crystal & symmetry & theory & result \\
\hline
ordered TiGe0.5Si1.5 & Pmma, no. 51 & ML-r²SCAN & Drude plasma energy ħΩ_p 3.18 eV \\
Pr2Al2Ni9P6 & Pmn21 & ML-r²SCAN & Drude plasma energy ħΩ_p 2.20 eV \\
Sc3Mg4Al & I4/mmm, no. 139 & ML-r²SCAN & Drude plasma energy ħΩ_p 3.25 eV \\
La8Ir3PTe4 & R-3m, no. 166 & ML-r²SCAN+rVV10 & Drude plasma energy ħΩ_p 2.33 eV \\
Ni2BeTe3 & P-31m, no. 162 & ML-r²SCAN+rVV10 & Drude plasma energy ħΩ_p 3.44 eV \\
K2Ba2GaGe2 & C2/m, no. 12 & ML-r²SCAN & Drude plasma energy ħΩ_p 1.57 eV \\
Au6AlCr & P4/mmm, no. 123 & ML-r²SCAN & Drude plasma energy ħΩ_p 5.41 eV \\
Sr4Nb3MoO12 & Im-3m, no. 229 & ML-r²SCAN+U & Drude plasma energy ħΩ_p 2.80 eV \\
YNb2Zr2 & P4/mbm & ML-r²SCAN & Drude plasma energy ħΩ_p 3.56 eV \\
NiPd2B & Pnma, no. 62 & ML-r²SCAN & Drude plasma energy ħΩ_p 3.68 eV \\
Nb4MoS8 & P6_3/mmc, no. 194 & ML-r²SCAN & Drude plasma energy ħΩ_p 1.14 eV \\
ZrAl2B6 & P6/mmm, no. 191 & ML-r²SCAN, from the Fermi surface & average plasma frequency ωp 5.70 eV \\
MgRu2Ir3 & P-62m, no. 189 & ML-r²SCAN & Drude plasma energy ħΩ_p 5.30 eV \\
LaHfMg6 & R-3m & ML-r²SCAN & Drude plasma energy ħΩ_p 3.26 eV \\
Y3Sc14Ni3Sn6Ge3 & Pnma, no. 62 & ML-r²SCAN & Drude plasma energy ħΩ_p 1.24 eV \\
HfMnSc & Imma & ML-r²SCAN & Drude plasma energy ħΩ_p 2.41 eV \\